Surrogate-model predictions for real and hypothetical materials (not simulated directly)

Compound	Method	Remark	Electron barrier [eV]
Im-3m K(100) on Pca21 ZrO2(100)	ML-r2SCAN+rVV10 with HSE06 band edges	this method failed a lab check	0.60
Fd-3m LuRh2(110) on R-3m SrCN2(11-20)	ML-r2SCAN+rVV10 with HSE06 band edges	this method failed a lab check	1.65